Calculated results with some random noise added

Within approximate HSE06, an oxygen–hafnium divacancy (V(O)–V(Hf)) in m-hafnium oxide (remark: v_Hf–v_O(-4) may not be converged) is found to have a (-4/-3) defect level above the top of the valence band of 5.95 eV.